Estimates, from a fitted model

For each compound: ML-estimated band-gap energy [eV]; ML-estimated Debye temperature [K]
RbSnBr1.07Cl1.93 = 2.9, 150
MgF1.96H0.04 = 12.1, 620
Sm2MnSrO6 = 2.1, 420
monoclinic Cs0.97Tl0.03AuI3 (#12) = 1.1, 98
Al0.4Ga0.6H3 = 5.1, 360
Cs2VAgSe4 = 1.4, 130
SrZnIrWO6 = 2.0, 340
K0.95Ag0.05LuS2 = 3.8, 280